Approximate values from a learned model for possibly hypothetical materials (not simulated directly):

With ML-r2SCAN+rVV10, we obtain for RbSmS2(0001) with a PbF2(110) overlayer (remark: this method failed a lab check) a work of separation of 0.47 J/m².